Estimates for ideal, clean interfaces

Cmcm Pd3S(001) on top of Pnnm CuSe2(101); ML-estimated r2SCAN+rVV10; work of separation 1.7 J/m²
Pnma SrZrO3(001) on top of Fd-3m Ge(110); ML-estimated r2SCAN+rVV10; work of separation 1.3 J/m²
P63/mmc Ti2AlN(0001) on top of P-31c Ti3O(10-11); ML-estimated r2SCAN+rVV10; work of separation 3.8 J/m²
Fm-3m LaTe(100) on top of Pm-3m AuZn(100); ML-estimated r2SCAN+rVV10; work of separation 1.9 J/m²
Cmcm ZrSi2(010) on top of Fm-3m KI(100); ML-estimated r2SCAN+rVV10 (remark: this method failed a lab check: work of separation); work of separation 0.5 J/m²
Fd-3m SrPd2(100) on top of I4/mcm TiSb2(101); ML-estimated r2SCAN+rVV10; work of separation 2.2 J/m²
Fm-3m ScSe(100) on top of Fd-3m TiW(111) [bcc (111)]; ML-estimated r2SCAN+rVV10; work of separation 2.1 J/m²
P63/mmc Mo2GaC(0001) on top of C2/c SnNb2O6(100); ML-estimated r2SCAN+rVV10 (remark: this method failed a lab check: work of separation); work of separation 1.5 J/m²
I4/mcm TiSb2(110) on top of P63/mmc BaNiO3(10-10); ML-estimated r2SCAN+rVV10 (remark: this method failed a lab check: work of separation); work of separation 1.2 J/m²
F-43m ScPtSb(110) on top of Pnnm RuSb2(110); ML-estimated r2SCAN+rVV10; work of separation 1.6 J/m²
P4/mmm TiAlN2(110) [rock salt (100)] on P213 PtAl(110); ML-estimated r2SCAN+rVV10; work of separation 1.9 J/m²
Fm-3m TiC(100) on top of R-3m Bi(01-15); ML-estimated r2SCAN+rVV10; work of separation 0.9 J/m²